Surrogate-model predictions

formula, symmetry, system, theory, result
"zircon, ZrSiO4", -, interstitial Ta with charge +2, ML-r2SCAN, migration energy 0.51 eV
Al2O3, R-3c, "Ta migration by the interstitial mechanism, corundum, charge +3", ML-estimated r2SCAN, energy barrier for diffusion (excluding formation) 3.45 eV